Estimated by a model fitted to DFT

When Ca₃SnO (110) deposited on rhombohedral CuAlO₂ (011̄2) is calculated with ML-estimated r²SCAN+rVV10, the work of separation (WoS) is 0.82 J m-2.
We ran ML-estimated r²SCAN+rVV10 on PdSb₂ (100) deposited on CuTe (001) and found that its work of separation (WoS) is 0.36 J m-2.
We ran ML-estimated r²SCAN+rVV10 on P63/mmc Ti2GaN(0001) on C2/m Ga2O3(100) (remark: this method failed a lab check: work of separation) and found that its work of separation (WoS) is 2.61 J m-2.
We ran ML-estimated r²SCAN+rVV10 on Au (111) on Ca-terminated CaZrO₃ (010) (remark: this method failed a lab check: a work of adhesion's change between two substrates) and found that its interfacial cleavage energy is 0.96 J m-2.
When Ir (110) deposited on trigonal La₂O₃ (011̄1) is calculated with ML-estimated r²SCAN+rVV10 (remark: this method failed a lab check: work of separation), the work of separation (WoS) is 1.8 J m-2.
When Fm-3m PbTe(110) on Pnma La2TiO5(001) is calculated with ML-estimated r²SCAN+rVV10, the work of separation (WoS) is 0.65 J m-2.
When Pm-3m MgAu(110) on C2/m Sc2Si2O7(010) is calculated with ML-estimated r²SCAN+rVV10 (remark: this method failed a lab check: work of separation), the work of separation (WoS) is 1.29 J m-2.
We ran ML-estimated r²SCAN+rVV10 on Cr (110) deposited on GdGaO₃ (100) (remark: this method failed a lab check: work of separation) and found that its work of separation (WoS) is 2.62 J m-2.
We ran ML-estimated r²SCAN+rVV10 on Zr (0001) deposited on BaSnO₃ (100) (remark: this method failed a lab check: work of separation) and found that its work of separation (WoS) is 4.19 J m-2.
When Sr (001) on BeO (101̄0) is calculated with ML-estimated r²SCAN+rVV10 (remark: this method failed a lab check: a work of adhesion's change between two substrates), the interfacial cleavage energy is 0.61 J m-2.
When Cmcm HfGe2(010) on Pnma TcP3(100) is calculated with ML-estimated r²SCAN+rVV10 (remark: this method failed a lab check: work of separation), the work of separation (WoS) is 2.4 J m-2.
When Ag (111) deposited on InP (100) is calculated with ML-estimated r²SCAN+rVV10 (remark: this method failed a lab check: work of separation), the work of separation (WoS) is 1.5 J m-2.
We ran ML-estimated r²SCAN+rVV10 on Ca (001) on KBr (110) (remark: this method failed a lab check: a work of adhesion's change between two substrates) and found that its interfacial cleavage energy is 0.37 J m-2.
When NiSb (0001) deposited on Ba₂ZnN₂ (110) is calculated with ML-estimated r²SCAN+rVV10 (remark: this method failed a lab check: work of separation), the work of separation (WoS) is 1.92 J m-2.
We ran ML-estimated r²SCAN+rVV10 on Pnma PtGe(001) on Pnma Sn2S3(001) (remark: this method failed a lab check: work of separation) and found that its work of separation (WoS) is 0.63 J m-2.
We ran ML-estimated r²SCAN+rVV10 on LaZn (100) deposited on Dy (101̄0) and found that its work of separation (WoS) is 2.25 J m-2.
When YF₃ (101) deposited on YOF (0001) is calculated with ML-estimated r²SCAN+rVV10, the work of separation (WoS) is 0.82 J m-2.
We ran ML-estimated r²SCAN+rVV10 on K (110) on YVO₄ (100) (remark: this method failed a lab check: a work of adhesion's change between two substrates) and found that its interfacial cleavage energy is 0.71 J m-2.
We ran ML-estimated r²SCAN+rVV10 on Ti (0001) deposited on Tm (0001) and found that its work of separation (WoS) is 3.21 J m-2.
We ran ML-estimated r²SCAN+rVV10 on ZrSi (010) deposited on TbMg (100) and found that its work of separation (WoS) is 2.73 J m-2.
We ran ML-estimated r²SCAN+rVV10 on Ce(111) on CoSi2(110) (fluorite structure) (remark: this method has passed no lab check, and failed one on pairs that react) and found that its interfacial cleavage energy is 3.51 J m-2.
We ran ML-estimated r²SCAN+rVV10 on FeSn (202̄1) deposited on ScS (100) and found that its work of separation (WoS) is 1.09 J m-2.
When AlN (101̄0) deposited on GaTe (201̄) is calculated with ML-estimated r²SCAN+rVV10, the work of separation (WoS) is 0.35 J m-2.
We ran ML-estimated r²SCAN+rVV10 on Ga₂AsP (112) [zincblende (110)] deposited on YScO₃ (001) and found that its work of separation (WoS) is 1.57 J m-2.